crystal  symmetry  method  square root of the mean-square Fermi velocity [×10⁵ m/s]
tetragonal YTiCaGa2  P4/nmm, No. 129  ML-r2SCAN  3.15
orthorhombic Sr2IrGe  Amm2, No. 38  ML-r2SCAN  5.13
monoclinic Ca3CuGa3  C2/m, No. 12  ML-r2SCAN  3.91
orthorhombic GaRh2In  Pmma, No. 51  ML-r2SCAN  6.28